Estimates for ideal, clean interfaces

At the surrogate r2SCAN+rVV10 level, Nb2GaC(0001) [P63/mmc] deposited on CaSO4(001) [Cmcm] (remark: this method failed a lab check: work of separation) shows a work of separation of 0.87 J/m2.